Surrogate-model predictions

We ran ML-predicted r2SCAN+rVV10 on C2/m Ni3Sn4(100) on Pnma SrZnO2(101) (remark: this method failed a lab check: work of separation) and found that its ideal work of separation is 1.57 J m⁻².
We ran ML-predicted r2SCAN+rVV10 on orthorhombic Bi₂S₃(100)/cubic K₂PtCl₆(110) and found that its ideal work of separation is 0.16 J m⁻².
We ran ML-predicted r2SCAN+rVV10 on La(111) on B-ended MgB2(0001) (aluminium diboride structure) (remark: this method has passed no lab check, and failed one on pairs that react) and found that its ideal work of separation is 4.39 J m⁻².
We ran ML-predicted r2SCAN+rVV10 on Fm-3m Pt(100) on R-3m PdCoO2(01-12) and found that its ideal work of separation is 2.43 J m⁻².
When hexagonal Ru(0001)/tetragonal CuAlSe₂(110) is calculated with ML-predicted r2SCAN+rVV10 (remark: this method failed a lab check: work of separation), the ideal work of separation is 1.92 J m⁻².
When cubic Mo(110)/cubic Ni(100) is calculated with ML-predicted r2SCAN+rVV10, the ideal work of separation is 5.11 J m⁻².
When I4/mmm BaO2(001) on P4/nmm BaHfN2(001) is calculated with ML-predicted r2SCAN+rVV10, the ideal work of separation is 0.75 J m⁻².
When rhombohedral GaF₃(101̄4)/cubic Li₂S(110) is calculated with ML-predicted r2SCAN+rVV10, the ideal work of separation is 1.26 J m⁻².
We ran ML-predicted r2SCAN+rVV10 on cubic Mg₂GeO₄(111)/trigonal BaZnO₂(0001) and found that its ideal work of separation is 2.09 J m⁻².
When hexagonal Ru₇B₃(101̄0)/hexagonal K₃Sb(101̄1) is calculated with ML-predicted r2SCAN+rVV10 (remark: this method failed a lab check: work of separation), the ideal work of separation is 1.41 J m⁻².
When cubic Bi₂Ir₂O₇(100)/cubic MgSc₂S₄(100) is calculated with ML-predicted r2SCAN+rVV10 (remark: this method failed a lab check: work of separation), the ideal work of separation is 2.02 J m⁻².
We ran ML-predicted r2SCAN+rVV10 on CuAu(101) on MoSi2(101) (molybdenum disilicide structure) (remark: this method has passed no lab check, and failed one on pairs that react) and found that its ideal work of separation is 2.94 J m⁻².
We ran ML-predicted r2SCAN+rVV10 on Fm-3m Pt(100) on P63/mmc Ti3AlC2(0001) and found that its ideal work of separation is 6.79 J m⁻².
When hexagonal TaSi₂(101̄1)/monoclinic Ni₃Sn₄(201̄) is calculated with ML-predicted r2SCAN+rVV10, the ideal work of separation is 2.66 J m⁻².
When hexagonal Hf(101̄0)/rhombohedral Sb₂TeSe₂(0001) is calculated with ML-predicted r2SCAN+rVV10 (remark: this method failed a lab check: work of separation), the ideal work of separation is 2.41 J m⁻².
We ran ML-predicted r2SCAN+rVV10 on Fm-3m TiC(100) on Fd-3m LaPt2(100) and found that its ideal work of separation is 2.31 J m⁻².